Calculated results with some random noise added

[approximate HSE06] monoclinic HfO2, nearest-neighbor pair of an oxygen atom at an interstitial site and tungsten replacing a hafnium atom (remark: W_Hf–O_i(+2) is lower with its parts further apart): reaction energy gain for W_Hf(+2) + O_i(0) → W_Hf–O_i(+2) = -0.4 eV